Machine-learning estimates, not calculations

The Hf-vacancy pair (Hf_O–Va_Hf) in ferroelectric orthorhombic hafnium oxide was studied in ML-estimated DFT-HSE06, where its Eb (EF = Ev + Eg/2, positive if bound) equals 5.42 eV.
The Re-Si pair (Re_Ga–Si_Ga) in CuAu-I ordered InGaAs2 (an ordered alloy) was studied in ML-predicted DFT-HSE06, where its Eb (neutral defects, positive if bound) equals 0.03 eV.